Values estimated by a neural network for real and hypothetical materials (not simulated directly):

ML-r²SCAN run on BaAu3Ag2 (C2/m) finished: minimum unscreened ħω_p over polarizations = 2.86 eV
ML-r²SCAN run on BrCdLiO7Se3 (P21/c, no. 14) finished: volume = 16.4 Å3/atom
ML-r²SCAN+rVV10 run on Be2CdTe3 (Cc, no. 9) finished: electron DOS effective mass = 0.80 m_0
ML-r²SCAN run on C2CoPt (P4/mmm, no. 123) finished: elastic modulus c33 = 545 GPa